amorphous Si₀.₆₃Y₀.₂₆Sc₀.₁₁O₁.₈₁₅
functional: ML-r2SCAN
remark: a learned potential made the glass
E_form: -3.22 eV per atom